# Neural-network predictions for possibly hypothetical materials

ML-r2SCAN+U predicts that Al$_{4}$Zn$_{3}$BaO$_{12}$ (P-1) has an estimated rate of change of the minimum vertical gap with the natural logarithm of volume of -1.39 eV.

ML-r²SCAN predicts that PdZnCaO$_{4}$ (P4mm) has an estimated rate of change of the minimum vertical gap with the natural logarithm of volume of -1.06 eV.

ML-r²SCAN gives CsTi$_{2}$P$_{3}$O$_{12}$ (R-3c) an estimated rate of change of the minimum vertical gap with the natural logarithm of volume of -5.89 eV.

ML-r²SCAN predicts that Bi3O2(VO4)2 (P-1) has an estimated rate of change of the minimum vertical gap with the natural logarithm of volume of 1.75 eV.